Estimates for ideal, clean interfaces

Calculations on P63/mmc AuSn(10-11) on P-4m2 AlInP2(100) [zincblende (110)] with ML-estimated r2SCAN+rVV10 (remark: this method failed a lab check: work of separation) yield a work of interfacial separation of 1.01 J m-2.